Surrogate-model predictions

| Crystal | Symmetry | System | Theory | Remark | Result |
|---|---|---|---|---|---|
| wurtzite AlN | - | interstitial Ge atom with charge +2 | ML-predicted r2SCAN | - | migration barrier 1.04 eV |
| polar orthorhombic HfO2 | - | In_Hf-Si_Hf pair | estimated HSE06 | shallow levels aren't counted | energy of the +2/+1 transition below the conduction band bottom 5.67 eV |
| HfZrO4 | Pc | Mg on Zr's site next to interstitial H, an ordered alloy | ML-predicted HSE06 | - | binding energy of the -3 complex -0.03 eV |
| 3C-SiC | - | vacancy-mediated N_C (V_C partner), q = 0 | ML-estimated r2SCAN | - | hopping barrier for long-range diffusion 3.84 eV |